compound  space group  system  theory  formation enthalpy [eV]
Al7 In1 La8 O24  Pm$\bar{3}$m  $\mathrm{V_{O}}^{0}$, O-rich regime  ML-r2SCAN meta-GGA  5.51
Ac1 Cs1 Te2  R$\bar{3}$m  $\mathrm{V_{Te}}^{0}$, Te-rich regime  ML-r2SCAN+rVV10  4.61
Ge3 S4 Sr1  Pm  $\mathrm{V_{S}}^{0}$, S-rich regime  ML-r2SCAN+rVV10  2.36
Ba3 Pt1 Se2  I4mm  $\mathrm{V_{Pt}}^{0}$, Pt-rich regime  ML-r2SCAN meta-GGA  1.11
Zr2AlN  P63/mmc  neutral Al vacancy, Al-rich  ML-r2SCAN meta-GGA  3.14
Lu1 O6 Ra2 Re1  Fm$\bar{3}$m  $\mathrm{V_{O}}^{0}$, O-rich regime  ML-r2SCAN meta-GGA  5.64
O18 Rb15 Ru2 Tc4  P$\bar{1}$  $\mathrm{V_{Tc}}^{0}$, Tc-rich regime  ML-r2SCAN meta-GGA  2.60
Cu1 F2 In1  I$\bar{4}$2d  $\mathrm{V_{F}}^{0}$, F-rich regime  ML-r2SCAN+rVV10  4.11